Estimates for ideal, clean interfaces

{"formula": "Bi(0001) on Ta3N5(110) (pseudobrookite structure)", "xc": "estimated r2SCAN+rVV10", "remark": "this method failed its lab check", "ideal work of separation [J m⁻²]": 0.57}
{"formula": "film of hexagonal NbN (10-10) on ZrB2 (11-20)", "xc": "estimated r2SCAN+rVV10", "ideal work of separation [J m⁻²]": 2.78}
{"formula": "film of Cd (10-10) on PtTe (0001)", "xc": "estimated r2SCAN+rVV10", "ideal work of separation [J m⁻²]": 0.75}
{"formula": "P63/mmc Os(0001) on Pm-3n Mo3Ga(100)", "xc": "estimated r2SCAN+rVV10", "ideal work of separation [J m⁻²]": 5.13}
{"formula": "film of TbZn (100) on Co2MnGe (100)", "xc": "estimated r2SCAN+rVV10", "ideal work of separation [J m⁻²]": 3.98}
{"formula": "Cmcm TiSi2(021) on F-43m GaN(110)", "xc": "estimated r2SCAN+rVV10", "remark": "this method failed a lab check: work of separation", "ideal work of separation [J m⁻²]": 2.08}
{"formula": "film of Cu3Au (111) on Sr2Ge (100)", "xc": "estimated r2SCAN+rVV10", "remark": "this method failed a lab check: work of separation", "ideal work of separation [J m⁻²]": 1.45}
{"formula": "film of Cs2SnCl6 (110) on Cu2ZnGeS4 (110)", "xc": "estimated r2SCAN+rVV10", "ideal work of separation [J m⁻²]": 0.24}